La-Pt compound LaPt3 (Pm-3m), (221) slab | ML-DFT (r2SCAN) | surface energy: 1.22 J/m^2
tetragonal ZrO2 (101) on top of cubic LaSn3 (110) | ML-r2SCAN+rVV10 (remark: this method failed a lab check) | W_sep: 1.05 J/m^2
Ca-Cu compound Ca3Cu5 (R-3m) | ML-r2SCAN+rVV10 | estimated VBM–CBM gap: 0.00 eV
Dy-Pd-Zn compound Dy2PdZn16 (R3m), neutral Zn vacancy defect (Vac_{Zn}), μ_Zn at the Zn-rich limit | ML-DFT (r2SCAN) | defect formation energy: 0.84 eV
junction between AlP0.3125As0.6875 and Hg0.25Zn0.75Se0.1875Te0.8125, strained to GaAs (001) | ML-HSE06+SOC (remark: this method failed a lab check) | CBO (Hg0.25Zn0.75Se0.1875Te0.8125 − AlAs0.6875P0.3125): 0.11 eV
LaAg(SO4)2 (P-1), neutral O vacancy, O-rich | ML-DFT (r2SCAN) | defect formation energy: 2.48 eV
ML WS2 on a NbS2 electrode | ML-r2SCAN+rVV10 | work of separation without relaxation: 0.32 J/m^2
barium tantalum telluride Ba5Ta8Te9 (Cmmm) | ML-DFT (r2SCAN) | formation energy per atom: -1.02 eV per atom
Y-Rh-Ir-Ga compound Y3Rh2IrGa3 (P-62m) | ML-DFT (r2SCAN) | Drude plasma energy ħΩ_p: 3.60 eV
C24H19YTe5S (P1) | ML-r2SCAN+rVV10 | conduction-band effective mass: 2.9 m0
ordered Rb0.5Li0.5F (C2/c) | ML-r2SCAN and HSE06 | clamped-ion dielectric permittivity ε(∞): 1.95
amorphous Hf86Y9Si5 oxynitride with 35% N | ML-r2SCAN with HSE06's shift (remark: a learned potential made the glass; this method failed a lab check) | estimated optical band gap (Tauc): 3.59 eV
InGaPo3S8 (P21/m) | ML-hybrid DFT (HSE06) | estimated VBM–CBM gap: 1.34 eV
glassy In8As7Se30Hf55 | ML-r2SCAN+rVV10 (remark: a learned potential made the glass) | energy of formation ΔE_f: -0.84 eV per atom
hexagonal TaS2 (0001) on top of monoclinic AlGa3N4 (010) [wurtzite (11-20)] | ML-r2SCAN+rVV10 (remark: this method failed a lab check) | W_sep: 0.50 J/m^2
PtInPb (Pnma), (101) surface | ML-DFT (r2SCAN) | surface energy: 0.63 J/m^2
Cu-Au-Mo compound Cu4Au2Mo (Cmmm) | ML-DFT (r2SCAN) | Drude plasma energy ħΩ_p: 5.36 eV
Ba2Si(V2O7)2 (C2/c) | ML-DFT (r2SCAN) | formation energy per atom: -2.88 eV per atom
V2BrClF4 (P2_1/m) | ML-r2SCAN+rVV10 and HSE06 | static k value: 6.34
BiGaHI (P3m1) | ML-DFT (r2SCAN) | r2SCAN high-frequency relative permittivity: 9.3
junction between In0.75Al0.1875Ga0.0625As and In0.1875Al0.8125As0.875Sb0.125, strained to AlAs (001) | ML-HSE06+SOC (remark: this method failed a lab check) | VBO (In0.75Al0.1875Ga0.0625As − In0.1875Al0.8125As0.875Sb0.125): 0.26 eV
holmium aluminum silicide Ho2AlSi2 (Immm), Ho–Si exchange defect, charge: 0 | ML-DFT (r2SCAN) | total energy change on exchanging the positions of two nearby atoms: 4.32 eV
TiN (001)/Ca-terminated orthorhombic perovskite-structured CaZrO3 (010) interface | ML-r2SCAN+rVV10 with HSE06 band edges | Schottky barrier height for electrons: 0.92 eV
CdAgAsO4 (Pnma) | ML-DFT (r2SCAN) | incompressibility: 92 GPa